Estimates from a network trained on simulations for known or invented materials (not first-principles results)

[ML-r2SCAN+rVV10 with HSE06 band edges] La2O2Se(0001) on a MgTe(11-20) substrate: valence band discontinuity ΔE_v (positive if higher in La2O2Se) = -0.26 eV
[ML-r2SCAN+rVV10 with HSE06 band edges] NaMgF3(010) on a Sr2Nb2O7(010) substrate: valence band discontinuity ΔE_v (positive if higher in NaMgF3) = -1.91 eV
[ML-r2SCAN+rVV10 with HSE06 band edges] WS2(0001) on a Ba3Nb2O8(0001) substrate: valence band discontinuity ΔE_v (positive if higher in WS2) = 0.43 eV
[ML-r2SCAN+rVV10 with HSE06 band edges] AgScSe2(10-10) on a Li2O(111) substrate: valence band discontinuity ΔE_v (positive if higher in AgScSe2) = -0.01 eV
[ML-r2SCAN+rVV10 with HSE06 band edges] YPtSb(110) on a RuGe(110) substrate: valence band discontinuity ΔE_v (positive if higher in YPtSb) = 0.17 eV
[ML-r2SCAN+rVV10 with HSE06 band edges] C2/c YNbO4(010) on Fd-3m C(100), fit 2: valence band discontinuity ΔE_v (positive if higher in YNbO4) = -3.31 eV
[ML-r2SCAN+rVV10 with HSE06 band edges] R-3 CaSnF6(01-12) on F-43m MgS(110): valence band discontinuity ΔE_v (positive if higher in CaSnF6) = -4.35 eV
[ML-r2SCAN+rVV10 with HSE06 band edges] BiInO3(100) on a Sr2OTe(001) [P4/nmm] substrate: valence band discontinuity ΔE_v (positive if higher in BiInO3) = -1.53 eV
[ML-r2SCAN+rVV10 with HSE06 band edges] Fdd2 Ag2O3(010) on Pnma AlO2H(100), fit 2: valence band discontinuity ΔE_v (positive if higher in Ag2O3) = 0.58 eV
[ML-r2SCAN+rVV10 with HSE06 band edges] HgF2(110) on a CeO2(110) substrate: valence band discontinuity ΔE_v (positive if higher in HgF2) = -0.72 eV
[ML-r2SCAN+rVV10 with HSE06 band edges] I4/mmm Bi2O2Se(103) on I-42d CuGaSe2(110): valence band discontinuity ΔE_v (positive if higher in Bi2O2Se) = -0.75 eV
[ML-r2SCAN+rVV10 with HSE06 band edges] Pa-3 SrN2O6(100) on Fd-3m Si(110), fit 3: valence band discontinuity ΔE_v (positive if higher in SrN2O6) = -4.63 eV
[ML-r2SCAN+rVV10 with HSE06 band edges] MgO(100) on a Sc2S3(001) substrate: valence band discontinuity ΔE_v (positive if higher in MgO) = -1.62 eV
[ML-r2SCAN+rVV10 with HSE06 band edges] GaF3(0001) on a TiO2(100) [P42/mnm] substrate: valence band discontinuity ΔE_v (positive if higher in GaF3) = -2.99 eV
[ML-r2SCAN+rVV10 with HSE06 band edges] InGaP2(100) [zincblende (110)] on a NdCuS2(001) substrate (remark: 4f levels left out): valence band discontinuity ΔE_v (positive if higher in InGaP2) = 0.40 eV
[ML-r2SCAN+rVV10 with HSE06 band edges] BaAu2O4(110) on a SrGeTeO6(11-22) substrate, fit 2: valence band discontinuity ΔE_v (positive if higher in BaAu2O4) = 1.73 eV
[ML-r2SCAN+rVV10 with HSE06 band edges] F-43m AlP(110) on C2221 Y3TaO7(010): valence band discontinuity ΔE_v (positive if higher in AlP) = 1.45 eV
[ML-r2SCAN+rVV10 with HSE06 band edges] Bi2O2Se(101) on a Pb2OClF(001) substrate: valence band discontinuity ΔE_v (positive if higher in Bi2O2Se) = 1.83 eV
[ML-r2SCAN+rVV10 with HSE06 band edges] MgTiO3(0001) on a CaF2(111) substrate: valence band discontinuity ΔE_v (positive if higher in MgTiO3) = 2.47 eV
[ML-r2SCAN+rVV10 with HSE06 band edges] P4/nmm LaOCl(001) on Fm-3m TbN(100) (remark: 4f levels left out): valence band discontinuity ΔE_v (positive if higher in LaOCl) = -4.27 eV
[ML-r2SCAN+rVV10 with HSE06 band edges] P63/mmc MoSe2(0001) on P63/mmc Al5C3N(0001): valence band discontinuity ΔE_v (positive if higher in MoSe2) = -0.31 eV
[ML-r2SCAN+rVV10 with HSE06 band edges] SnS2(0001) on an AlAs(110) substrate: valence band discontinuity ΔE_v (positive if higher in SnS2) = -1.29 eV
[ML-r2SCAN+rVV10 with HSE06 band edges] SrN2O6(100) on a HfGeTe4(010) substrate: valence band discontinuity ΔE_v (positive if higher in SrN2O6) = -4.70 eV
[ML-r2SCAN+rVV10 with HSE06 band edges] Mg2Si(110) on a Li2AgSb(110) substrate: valence band discontinuity ΔE_v (positive if higher in Mg2Si) = -0.74 eV
[ML-r2SCAN+rVV10 with HSE06 band edges] SrSnO3(001) on a ZnGa2O4(110) substrate: valence band discontinuity ΔE_v (positive if higher in SrSnO3) = -0.20 eV
[ML-r2SCAN+rVV10 with HSE06 band edges] SrCl2(110) on a NaBr(100) substrate: valence band discontinuity ΔE_v (positive if higher in SrCl2) = -0.74 eV
[ML-r2SCAN+rVV10 with HSE06 band edges] LiCoO2(10-14) on a TeO2(101) substrate: valence band discontinuity ΔE_v (positive if higher in LiCoO2) = 0.73 eV
[ML-r2SCAN+rVV10 with HSE06 band edges] SiC(110) [F-43m] on a SnO2(100) substrate: valence band discontinuity ΔE_v (positive if higher in SiC) = 2.00 eV
[ML-r2SCAN+rVV10 with HSE06 band edges] ε-GaSe(0001) on a LaCuS2(001) [Pnma] substrate: valence band discontinuity ΔE_v (positive if higher in GaSe) = 0.32 eV
[ML-r2SCAN+rVV10 with HSE06 band edges] BaO2(001) on an ε-GaSe(0001) substrate: valence band discontinuity ΔE_v (positive if higher in BaO2) = -0.27 eV
[ML-r2SCAN+rVV10 with HSE06 band edges] Be2C(111) on a SrO(100) substrate: valence band discontinuity ΔE_v (positive if higher in Be2C) = 3.45 eV
[ML-r2SCAN+rVV10 with HSE06 band edges] K2SO4(100) on a SnO2(110) substrate, fit 2: valence band discontinuity ΔE_v (positive if higher in K2SO4) = 0.44 eV